{"compound": "Os(10-10)/CaS(100) stack", "method": "ML-r2SCAN+rVV10", "remark": "this method failed a lab check", "separation work [J/m^2]": 1.56}
{"compound": "perovskite CaSnO3(001)/MgSc7(010) (Imma) stack", "method": "ML-r2SCAN+rVV10", "remark": "this method failed a lab check", "separation work [J/m^2]": 4.66}